Estimated by a model fitted to DFT

Fe on Si's site next to vanadium (V, which isn't a vacancy) on Si's site in 4H-SiC [P63mc] was studied in ML-predicted HSE06 (remark: shallow levels aren't counted), where its trap level E_t − E_v (0/-) equals 1.42 eV.
Within estimated HSE06, Cr at an interstitial site directly beside substitutional Ag on the Hf site in monoclinic HfO2 (remark: shallow levels aren't counted) is found to have a transition level above valence band (-1/-2) of 3.68 eV.
Li in place of one Ga atom paired with a vacancy on the Ga site in wurtzite GaN [P63mc] was studied in surrogate HSE06 (remark: shallow levels aren't counted), where its -2/-3 ionization level above the VBM equals 2.37 eV.